A fitted model's guesses (not first-principles results)

Calculations on Ca (001)/Li-terminated LiAlO2 (101) with ML-r2SCAN+rVV10 (remark: this method failed a lab check) yield a work of adhesion (at most twice the metal's surface energy) of 0.75 J/m².
Calculations on cubic CuI (110)/rhombohedral BaGeF6 (01-12) with ML-r2SCAN+rVV10 yield an interface dipole of 0.17 eV.
Calculations on LaIrZn6 (P4/mmm) with ML-DFT-r2SCAN yield a lowest plasmon of 13.0 eV.
With ML-r2SCAN+rVV10 with HSE06 band edges, we obtain for Fm-3m NaCl(100) on Pnma CaTiO3(001) a conduction offset (film less substrate) of 2.23 eV.
Calculations on BaZn2Cu15Ni4 (P6/mmm) with ML-DFT-r2SCAN yield a states at Fermi level with spin-orbit coupling of 0.416 per eV per atom.
Calculations on Cs2KAl3H12 (R-3m) with ML-r2SCAN shifted to the HSE06 gap yield a refractive index at 589 nm of 1.82.
Calculations on La3Pd2Zn2Ge4 (Immm) with ML-DFT-r2SCAN yield a permittivity at 633 nm (ε1) of 6.1.
Calculations on Er7Cr19Se7S30 (P4_2/m) with ML-DFT-r2SCAN yield a Debye temperature of the mean phonon frequency of 429 K.
With ML-r2SCAN+rVV10, we obtain for MgZn2Cd2HgS6 (R-3m) a distance to the next conduction band of 0.97 eV.
Calculations on Pd8Sr2Ge (C2/m) with ML-DFT-r2SCAN yield a colour CIELAB (L*) of 78.9.
With ML-DFT-r2SCAN, we obtain for LuV6As6 (P6/mmm) a cohesive energy with spin-orbit coupling of 4.55 eV/atom.
With ML-r2SCAN+rVV10, we obtain for cadmium telluride (R3m) a vibrational free energy (200 K) of -25.5 meV/atom.
Calculations on Mg(HF2)2 (Fddd) with ML-DFT-r2SCAN yield a vibrational free energy (200 K) of 105.0 meV/atom.
With ML-r2SCAN+U and HSE06, we obtain for CaCrSb2O7 (P-1) a strongest infrared line of 554 cm-1.
Calculations on C15H18O5 (P2_1) with ML-DFT-r2SCAN yield a birefringence of 0.130.
Calculations on C17H14N2O (P-1) (absolute temperature 300 K) with ML-DFT-r2SCAN yield a median lifetime (heat carriers) of 5.5 ps.
With ML-DFT-r2SCAN, we obtain for SrYInAs4Rh3 (P4/mmm) an interband ε2 (2 eV) of 13.9.
With ML-DFT-r2SCAN, we obtain for LiH2TaO4 (Pna2_1) a highest longitudinal phonon frequency at gamma of 3381 cm-1.
With ML-r2SCAN+rVV10 and r2SCAN, we obtain for Mg4Zn12Te4S3O9 (C2/c) a hole polaron mass of 1.28 m_e.
With ML-DFT-r2SCAN, we obtain for Zr2BAl (P4/mmm) a reflectance (633 nm) of 50.7 %.
With ML-DFT-r2SCAN, we obtain for Mg2V4O9 (P-3) a magnetic moment of 0.194 μB per atom.
Calculations on Hf3TaCu2 (P4mm) with ML-DFT-r2SCAN yield an interband ε2 (1.5 eV) of 22.7.
Calculations on PrPdSi2 (Cmcm) with ML-DFT-r2SCAN yield an elastic constant (C66) of 62.3 GPa.
With ML-DFT-r2SCAN, we obtain for MgY4Si3O13 (P6_3) (absolute temperature 300 K) a median speed (heat carriers) of 2.91 km/s.
With ML-DFT-r2SCAN, we obtain for Sc4Rh5Ti (P4/mmm) an interband ε2 (3 eV) of 9.7.
Calculations on YHf3VGe3 (P3m1) with ML-DFT-r2SCAN yield a Young's modulus of 189 GPa.
With ML-DFT-r2SCAN, we obtain for Hf2Ta4W6Y (R-3m) a magnetic moment of 0.000 μB per atom.
With ML-r2SCAN+rVV10, we obtain for Ba3La3Sn5Bi8 (P6_3/mmc) a permittivity at 633 nm (ε2) of 20.8.
With ML-DFT-r2SCAN, we obtain for RbAuO2 (Cmcm) (absolute temperature 300 K) a median free path (heat carriers) of 10.9 nm.
Calculations on C12H18Br4O (P-1) with ML-DFT-HSE06 yield an estimated band gap with spin-orbit coupling of 4.71 eV.
With ML-DFT-r2SCAN, we obtain for ScNi2Si2 (I4/mmm) an elastic constant (C11) of 242 GPa.
Calculations on trigonal Sm2O2S (01-11) covered by orthorhombic AlInN2 (010) [wurtzite (10-10)] with ML-r2SCAN+rVV10 with HSE06 band edges (remark: 4f levels left out) yield a conduction offset (film less substrate) of -1.14 eV.